Neural-network predictions (not first-principles results):

When CrSiNbO₆ (P312) is calculated with ML-r2SCANh, the maximum local moment m_max is 2.4 Bohr magnetons.
When Mn on W's site in Cu6SnWS8 (F-43m) is calculated with ML-r2SCAN with HSE06 band edges (remark: further charges may be stable), the E_c − ε(-/0) is 0.9 eV.
We ran ML-r2SCAN+rVV10 with HSE06 band edges on a Se self-interstitial in Be₃OSe₂ (Cc) (in the growth that favours it most) (remark: further charges may be stable) and found that its formation energy in the -1 charge state with the Fermi level at the valence band maximum is 7.9 eV.
We ran ML-r2SCAN on WSi₃Al₂ (P4/mmm) and found that its smallest intraband plasma frequency is 2.9 eV.